At the ML-r2SCAN with HSE06's shift level, melt-quenched amorphous S0.43Ga0.36Nb0.21 (remark: a learned potential made the glass; this method failed a lab check) shows an estimated optical gap E_opt from Tauc extrapolation of 1.76 eV.
According to ML-r2SCAN with HSE06's shift, amorphous W30Sb28Si21In21 oxide (remark: a learned potential made the glass; this method failed a lab check) has an estimated optical gap E_opt from Tauc extrapolation of 4.04 eV.